Machine-learning estimates, not calculations

crystal	symmetry	system	theory	remark	result
α-alumina	R-3c	F-for-O substitution neighboring a Cr interstitial	surrogate HSE06	shallow levels aren't counted	charge-state transition level (-/0) referenced to the VBM 6.91 eV
baddeleyite-type hafnium oxide	-	Se-for-O substitution neighboring a Si-for-Hf substitution	ML-estimated HSE06	shallow levels aren't counted	charge-state transition level (4+/6+) referenced to the VBM 0.68 eV
diamond cubic silicon	-	Na interstitial neighboring a vanadium interstitial	surrogate HSE06	shallow levels aren't counted	charge-state transition level (+/2+) referenced to the VBM 0.57 eV
monoclinic zirconia	P21/c	P-for-O substitution neighboring an O interstitial	surrogate HSE06	shallow levels aren't counted	charge-state transition level (+/3+) referenced to the VBM 2.86 eV